- C10H16Cl5Li3N4Se2 [C2/c]: ML-HSE06 hybrid DFT predicted E_gap 3.3 eV